Estimated by a model fitted to DFT

face-centered cubic Al (100) on a TiO$_2$ (101) [I4$_1$/amd] substrate by estimated r2SCAN+rVV10 (remark: this method failed a lab check: work of separation) -> work of separation 0.95 J/m²
cubic Cu$_3$Au (100) on a fcc Cu (110) substrate by estimated r2SCAN+rVV10 -> work of separation 3.26 J/m²
tetragonal TiGa$_3$ (112) on a hexagonal Ru$_7$B$_3$ (10$\bar{1}$0) substrate by estimated r2SCAN+rVV10 -> work of separation 3.94 J/m²
Imm2 Cu2GeTe3(010) on Fm-3m KCl(100) by estimated r2SCAN+rVV10 (remark: this method failed a lab check: work of separation) -> work of separation 0.2 J/m²
GdFeO3-type SrRuO$_3$ (010) on a cubic Cu$_3$TaSe$_4$ (110) substrate by estimated r2SCAN+rVV10 (remark: this method failed a lab check: work of separation) -> work of separation 0.91 J/m²
Fd-3m ZnAl2S4(110) on P4/nmm BiOBr(001) by estimated r2SCAN+rVV10 -> work of separation 0.22 J/m²
body-centered cubic V (111) on a hexagonal SrPd$_5$ (10$\bar{1}$0) substrate by estimated r2SCAN+rVV10 -> work of separation 5 J/m²
cubic ZrMo$_2$ (100) on a cubic CdSe (100) substrate by estimated r2SCAN+rVV10 (remark: this method failed a lab check: work of separation) -> work of separation 2.52 J/m²
hexagonal Sc$_5$Ge$_3$ (10$\bar{1}$1) on a hexagonal Be (0001) substrate by estimated r2SCAN+rVV10 -> work of separation 2.3 J/m²
P4/nmm LaCuOS(001) on I-4 ZnAl2Te4(100) by estimated r2SCAN+rVV10 -> work of separation 0.48 J/m²
B1 NdTe (100) on a tetragonal CoPt (100) substrate by estimated r2SCAN+rVV10 -> work of separation 2.73 J/m²
Fe2P-type Pd$_2$Si (0001) on a rhombohedral AgScO$_2$ (0001) substrate by estimated r2SCAN+rVV10 (remark: this method failed a lab check: work of separation) -> work of separation 2.01 J/m²
hexagonal MoTe$_2$ (0001) on a tetragonal CsN$_3$ (112) substrate by estimated r2SCAN+rVV10 -> work of separation 0.23 J/m²
orthorhombic SrSi$_6$N$_8$ (010) on a hexagonal MnTe (10$\bar{1}$2) substrate by estimated r2SCAN+rVV10 -> work of separation 1.17 J/m²
hexagonal Sc$_5$Si$_3$ (10$\bar{1}$0) on a tetragonal Zr$_3$Te (100) substrate by estimated r2SCAN+rVV10 -> work of separation 2.48 J/m²
cubic Fe (100) on a 3C-Ag (111) substrate by estimated r2SCAN+rVV10 -> work of separation 2.36 J/m²